| crystal | space group | theory | remark | result |
|---|---|---|---|---|
| Sr2TiNp2WO12 | P3 | ML-HSE06 | without LO-TO splitting | maximum zone-center phonon frequency (no LO-TO splitting) 814 cm⁻¹ |
| Sc3MnIn3Sn2 | P-62m | ML-r2SCAN | - | predicted VBM–CBM gap 0.00 eV |
| B₁₁C₁₂N₉(100) surface | Fmm2 | ML-r2SCAN | - | γ_surf 0.58 J m-2 |
| BaIr gate on amorphous ZrO₂ | - | ML-r2SCAN | a learned potential made the glass | unrelaxed work of separation 2.28 J m-2 |